Estimates for ideal, clean interfaces

When V2AlC(0001) on top of BiI3(01-12) is calculated with surrogate r²SCAN+rVV10 (remark: this method failed a lab check: work of separation), the W_sep is 2.23 J/m2.
When MoN(10-11) on top of Mo(110) is calculated with surrogate r²SCAN+rVV10, the W_sep is 4.97 J/m2.
We ran surrogate r²SCAN+rVV10 on ZrSi(010) on top of RbNdS2(10-11) (remark: this method failed a lab check: work of separation) and found that its W_sep is 0.38 J/m2.
We ran surrogate r²SCAN+rVV10 on Pb(001) in contact with fluorite-structured CaF2(110) (remark: this method failed a lab check: a work of adhesion's change between two substrates) and found that its W_sep is 0.3 J/m2.
We ran surrogate r²SCAN+rVV10 on Fm-3m Co2MnSi(111) on Fm-3m Ag(111) and found that its W_sep is 2.66 J/m2.
We ran surrogate r²SCAN+rVV10 on Pm-3m LiTl(110) on Cmcm Nb2B3(111) and found that its W_sep is 2.01 J/m2.
We ran surrogate r²SCAN+rVV10 on BaS(100) on top of CoF2(100) and found that its W_sep is 0.86 J/m2.
When Li(100) on top of Pt(110) is calculated with surrogate r²SCAN+rVV10, the W_sep is 4.08 J/m2.
When WC(10-11) on top of Ba2ZnSb2(010) is calculated with surrogate r²SCAN+rVV10 (remark: this method failed a lab check: work of separation), the W_sep is 1.35 J/m2.
We ran surrogate r²SCAN+rVV10 on Ca(001) in contact with fluorite-structured BaF2(111) (remark: this method failed a lab check: a work of adhesion's change between two substrates) and found that its W_sep is 0.67 J/m2.
We ran surrogate r²SCAN+rVV10 on TaB2(10-12) on top of PaAs2(001) and found that its W_sep is 2.34 J/m2.
When P213 RhSi(100) on Pm-3m LuMg(100) is calculated with surrogate r²SCAN+rVV10, the W_sep is 3.22 J/m2.
We ran surrogate r²SCAN+rVV10 on P4/mmm MnGa(001) on Pnma PdGe(011) and found that its W_sep is 2.67 J/m2.
When Fd-3m YNi2(110) on P-31c Ti3O(10-11) is calculated with surrogate r²SCAN+rVV10, the W_sep is 3.7 J/m2.
When Ta2N(0001) on top of MoSe2(0001) is calculated with surrogate r²SCAN+rVV10 (remark: this method failed a lab check: work of separation), the W_sep is 1.63 J/m2.
We ran surrogate r²SCAN+rVV10 on ScF3(100) on top of LaYO3(100) and found that its W_sep is 1.62 J/m2.
When LaBi(100) on top of ZrPtGe(001) is calculated with surrogate r²SCAN+rVV10, the W_sep is 1.78 J/m2.
We ran surrogate r²SCAN+rVV10 on AlB2(10-12) on top of Ba2PbO4(001) (remark: this method failed a lab check: work of separation) and found that its W_sep is 2.47 J/m2.
We ran surrogate r²SCAN+rVV10 on Ti3AlC2(0001) on top of TiSb2(101) and found that its W_sep is 3.32 J/m2.
When NiSi(001) on top of PdGa(110) is calculated with surrogate r²SCAN+rVV10, the W_sep is 3.21 J/m2.
When NdMg2(100) on top of Cu(111) is calculated with surrogate r²SCAN+rVV10, the W_sep is 2.3 J/m2.
When Ga(010) in contact with wolframite-structured MgWO4(−111) is calculated with surrogate r²SCAN+rVV10 (remark: this method failed a lab check: a work of adhesion's change between two substrates), the W_sep is 0.67 J/m2.
We ran surrogate r²SCAN+rVV10 on SrMg(100) on top of RbH(110) (remark: this method failed a lab check: work of separation) and found that its W_sep is 0.71 J/m2.
When YB2(10-11) on top of SrHg(111) is calculated with surrogate r²SCAN+rVV10, the W_sep is 1.69 J/m2.
When Ti(10-11) on top of Nb3Sn(100) is calculated with surrogate r²SCAN+rVV10, the W_sep is 4.28 J/m2.
When NbP(103) on top of cubic C(100) is calculated with surrogate r²SCAN+rVV10 (remark: this method failed a lab check: work of separation), the W_sep is 2.88 J/m2.
When Ta5Ge3(101) on top of ZnO(11-20) is calculated with surrogate r²SCAN+rVV10 (remark: this method failed a lab check: work of separation), the W_sep is 2.47 J/m2.
We ran surrogate r²SCAN+rVV10 on NbP(001) on top of Dy(10-11) and found that its W_sep is 3.45 J/m2.
When TaB2(10-11) on top of HoRh(111) is calculated with surrogate r²SCAN+rVV10, the W_sep is 3.31 J/m2.
We ran surrogate r²SCAN+rVV10 on NiAl(110) on top of Nb3Si2(110) and found that its W_sep is 3.61 J/m2.
We ran surrogate r²SCAN+rVV10 on Ni3Sn4(100) on top of NaTmS2(10-14) (remark: this method failed a lab check: work of separation) and found that its W_sep is 1.36 J/m2.
When Cr3C2(001) on top of CaZn2As2(0001) is calculated with surrogate r²SCAN+rVV10 (remark: this method failed a lab check: work of separation), the W_sep is 2.21 J/m2.